Formula, Space group, System, Method, Result
strontium nickel gallium oxide (SrNiGa₄O₈), Imm2, -, ML-r2SCAN, mean lattice thermal conductivity with one isotope of each element at 300 K by the Boltzmann equation in r2SCAN 1.7 W/(m K)
aluminum indium gallium arsenide (Al₃In₃Ga₂As₈), P1̄, evaluated at temperature T = 300 K, ML-r2SCAN, isotopically pure lattice thermal conductivity 15 W/(m K)
Rb₂Li₂SiO₄, P1̄, -, ML-r2SCAN, mean lattice thermal conductivity with one isotope of each element at 300 K by the Boltzmann equation in r2SCAN 1.4 W/(m K)
ThHfZr₄Ge₂O₁₆, P1̄, evaluated at temperature T = 300 K, ML-r²SCAN+U, isotopically pure lattice thermal conductivity 2.8 W/(m K)
Al4Te3, Pnnm, -, ML-r²SCAN+rVV10, mean lattice thermal conductivity with one isotope of each element at 300 K by the Boltzmann equation in r2SCAN 1.9 W/(m K)
rubidium neptunium sulfide (Rb₂NpS₄), Pm3̄m, evaluated at temperature T = 300 K, ML-r2SCAN, isotopically pure lattice thermal conductivity 1.8 W/(m K)
Ni(IO₄)₂, R3̄, evaluated at temperature T = 300 K, ML-r²SCAN+rVV10, isotopically pure lattice thermal conductivity 4 W/(m K)
strontium zinc rhodium oxide (Sr₂ZnRhO₆), I4/m, temperature: 300, ML-r2SCAN, mean lattice thermal conductivity with one isotope of each element at 300 K by the Boltzmann equation in r2SCAN 2.0 W/(m K)
MgAlSnPWO10, P321, at 300 K, ML-r2SCAN, isotopically pure lattice thermal conductivity 6 W/(m K)
Li₂GdScFe₂H₁₂, I4̄2d, temperature: 300, ML-r2SCAN, mean lattice thermal conductivity with one isotope of each element at 300 K by the Boltzmann equation in r2SCAN 4 W/(m K)
intermetallic Cs₆BeBi₂Sn, R3̄m, temperature: 300, ML-r²SCAN+rVV10, mean lattice thermal conductivity with one isotope of each element at 300 K by the Boltzmann equation in r2SCAN 0.4 W/(m K)
gadolinium niobium oxide (GdNb₇O₁₉), P6̄c2, evaluated at temperature T = 300 K, ML-r2SCAN, isotopically pure lattice thermal conductivity 1.8 W/(m K)